# Estimates from a network trained on simulations for known or invented materials (not first-principles results)

compound, symmetry, theory, predicted VBM–CBM gap [eV]
Zn4Hg6Pt15Se10, Imm2, ML-DFT-HSE06, 0.00
CaHf2TeO8, Cmmm, ML-DFT-HSE06, 3.92
ZnTaO3, R-3, ML-DFT-HSE06, 2.86
Y2Pd6P, P-1, ML-DFT-HSE06, 0.00
Sr3Mn8Ge3As9, Pnma, ML-DFT-HSE06, 0.18
Cd5Te4Si, P3m1, ML-evGW0, 1.17
Li2BiInSe4, P2/m, ML-DFT-HSE06, 1.05
BeSiGeTe2S2, Pna21, ML-DFT-HSE06, 1.68